Crystal	Symmetry	System	Theory	Result
AsRhSe3O	P-1	at 300 K	ML-r²SCAN+rVV10	isotopically pure lattice thermal conductivity 6.1 W m⁻¹ K⁻¹
tetragonal MnTbO4	I4_1/amd	at 300 K	ML-r²SCAN+U	isotopically pure lattice thermal conductivity 9.1 W m⁻¹ K⁻¹
orthorhombic ZrBa3O5	Immm	at 300 K	ML-r²SCAN	isotopically pure lattice thermal conductivity 1.89 W m⁻¹ K⁻¹
tetragonal Sc3Se4Br	I4_1/amd	-	ML-r²SCAN+rVV10	direction-averaged phonon thermal conductivity of the isotopically pure crystal at 300 K from the Boltzmann transport equation with r2SCAN 3.8 W m⁻¹ K⁻¹
FeSe2	Pnnm	at 300 K	ML-r²SCAN	isotopically pure lattice thermal conductivity 34 W m⁻¹ K⁻¹
orthorhombic Mg3ZnRbF9	Cmmm	at 300 K	ML-r²SCAN	isotopically pure lattice thermal conductivity 3.9 W m⁻¹ K⁻¹
triclinic Er2EuBPS8	P1	at 300 K	ML-r²SCAN+rVV10	isotopically pure lattice thermal conductivity 1.07 W m⁻¹ K⁻¹
monoclinic Bi2V3BaO10	C2/m	-	ML-r²SCAN+rVV10	direction-averaged phonon thermal conductivity of the isotopically pure crystal at 300 K from the Boltzmann transport equation with r2SCAN 2.35 W m⁻¹ K⁻¹
CaSbF5	Cc	at 300 K	ML-r²SCAN	isotopically pure lattice thermal conductivity 0.90 W m⁻¹ K⁻¹
tetragonal FeMnTe2	P42_12	at 300 K	ML-r²SCAN+rVV10	isotopically pure lattice thermal conductivity 2.30 W m⁻¹ K⁻¹
tetragonal TiMgAg2Te4	I-42m	temperature: 300	ML-r²SCAN+rVV10	direction-averaged phonon thermal conductivity of the isotopically pure crystal at 300 K from the Boltzmann transport equation with r2SCAN 0.78 W m⁻¹ K⁻¹
orthorhombic BaC2	Cmce	-	ML-r²SCAN	direction-averaged phonon thermal conductivity of the isotopically pure crystal at 300 K from the Boltzmann transport equation with r2SCAN 4.5 W m⁻¹ K⁻¹